These calculated values have been blurred a little, so none is exact

At the approximate HSE06 level, the complex formed by a B atom occupying a Mg lattice site and a Ti atom occupying a Mg lattice site in magnesium oxide (MgO) (remark: B_Mg–Ti_Mg can rearrange into a lower defect) shows a binding energy (positive if bound) for B_{Mg}[+] + Ti_{Mg}[0] -> (B_{Mg}-Ti_{Mg})[+] of 0.25 eV.
According to approximate HSE06, the complex formed by a Ga atom occupying a Si lattice site and a Sn atom occupying a Si lattice site in α-quartz silica (space group P3221) has a binding energy (positive if bound) for neutral defects of 0.23 eV.
At the approximate HSE06 level, the complex formed by an As-site vacancy and the H interstitial in aluminum arsenide (AlAs) shows a binding energy (positive if bound) for V_{As}[+] + H_{i}[−] -> (V_{As}-H_{i})[0] of 2.13 eV.
According to approximate HSE06, C on N's site next to Y on Al's site in wurtzite AlN (space group P63mc) (remark: C_N–Y_Al(+4) may not be converged; C_N(+4) may not be converged) has a binding energy (positive if bound) for C_{N}[4+] + Y_{Al}[0] -> (C_{N}-Y_{Al})[4+] of 1.51 eV.
At the approximate HSE06 level, the complex formed by an Al atom occupying a Si lattice site and a Si-on-Hf antisite in zircon-type hafnium silicate (remark: Al_Si–Si_Hf(+1) can rearrange into a lower defect; Al_Si–Si_Hf can rearrange into a lower defect; the host may rearrange around Al_Si–Si_Hf(+1)) shows a binding energy (positive if bound) for Al_{Si}[0] + Si_{Hf}[+] -> (Al_{Si}-Si_{Hf})[+] of 0.85 eV.
At the approximate HSE06 level, the complex formed by a Sn atom occupying a Ge lattice site and a Ge-site vacancy in zinc-blende SiGe (alloy in an ordered configuration) (remark: Sn_Ge–v_Ge(-2) can rearrange into a lower defect; Sn_Ge(0) can rearrange into a lower defect; v_Ge(-2) can rearrange into a lower defect) shows a binding energy (positive if bound) for Sn_{Ge}[0] + V_{Ge}[2−] -> (Sn_{Ge}-V_{Ge})[2−] of 0.39 eV.
At the approximate HSE06 level, the complex formed by a F atom occupying an O lattice site and a Ti-site vacancy in anatase titanium dioxide (remark: the host may rearrange around v_Ti(0)) shows a binding energy (positive if bound) for Fermi level in the middle of the gap of 0.57 eV.
At the approximate HSE06 level, the complex formed by an O-site vacancy and the H interstitial in monoclinic zirconia (remark: the atom fills the vacancy) shows a binding energy (positive if bound) for neutral defects of 2.64 eV.
At the approximate HSE06 level, the complex formed by a Ga-site vacancy and the H interstitial in IGZO (InGaZnO4) (space group P2/m) (alloy in an ordered configuration) (remark: the host may rearrange around v_Ga–H_i(+1); the host may rearrange around v_Ga(0); v_Ga can rearrange into a lower defect) shows a binding energy (positive if bound) for V_{Ga}[0] + H_{i}[+] -> (V_{Ga}-H_{i})[+] of 1.2 eV.
At the approximate HSE06 level, the complex formed by a Sr atom occupying a Hf lattice site and a W atom occupying a Hf lattice site in HZO (HfZrO4) (space group Pc) (alloy in an ordered configuration) (remark: the host may rearrange around Sr_Hf–W_Hf(+3); the host may rearrange around Sr_Hf(+1)) shows a binding energy (positive if bound) for Sr_{Hf}[+] + W_{Hf}[2+] -> (Sr_{Hf}-W_{Hf})[3+] of 0.21 eV.
According to approximate HSE06, the complex formed by a Hf atom occupying an Al lattice site and a Si atom occupying an Al lattice site in rhombohedral lanthanum aluminate (space group R-3c) has a binding energy (positive if bound) for neutral defects of -0.55 eV.
According to approximate HSE06, the complex formed by a F atom occupying an O lattice site and a Sc-site vacancy in cubic scandium oxide (space group Ia-3) (remark: the host may rearrange around F_O–v_Sc(+1)) has a binding energy (positive if bound) for F_{O}[+] + V_{Sc}[0] -> (F_{O}-V_{Sc})[+] of 0.64 eV.
According to approximate HSE06, the complex formed by a Cl atom occupying an O lattice site and a N atom occupying an O lattice site in alpha-alumina (space group R-3c) (remark: Cl_O–N_O(+4) may not be converged; the host may rearrange around Cl_O–N_O(+4)) has a binding energy (positive if bound) for Cl_{O}[+] + N_{O}[3+] -> (Cl_{O}-N_{O})[4+] of -0.48 eV.
According to approximate HSE06, the complex formed by a F atom occupying a S lattice site and a P atom occupying a S lattice site in molybdenite (molybdenum disulfide) (space group P63/mmc) has a binding energy (positive if bound) for neutral defects of 0.75 eV.
At the approximate HSE06 level, F on O's site next to Si on La's site in hexagonal La2O3 (space group P-3m1) (remark: a level of F_O(0) may be missing) shows a binding energy (positive if bound) for neutral defects of 0.71 eV.
According to approximate HSE06, the complex formed by a B atom occupying a Si lattice site and a Mg atom occupying a Si lattice site in β-silicon nitride has a binding energy (positive if bound) for B_{Si}[−] + Mg_{Si}[2−] -> (B_{Si}-Mg_{Si})[3−] of -0.79 eV.